* CH₂ClBr (Pna2₁): ML-r²SCAN+rVV10 estimated Eg^dir 4.8 eV
* PbCa₃Se₄ (Cmmm): ML-HSE estimated Eg^dir 2.9 eV
* Bi₄Sn₃Sr₂Te₁₂ (P2₁/c): ML-HSE estimated Eg^dir 0.9 eV
* Ga₂Ti₆Tm₄O₂₁ (Fd-3m): ML-HSE (remark: 4f levels left out) estimated Eg^dir 4.4 eV